In0.1875Al0.8125As0.8125Sb0.1875–Al0.125Ga0.875As heterointerface, (110) orientation, at the in-plane lattice constant of Al0.375Ga0.625As0.75P0.25 by ML-HSE06+SOC (remark: this method failed a lab check) => VBO (In0.1875Al0.8125As0.8125Sb0.1875 relative to Al0.125Ga0.875As) 0.1 eV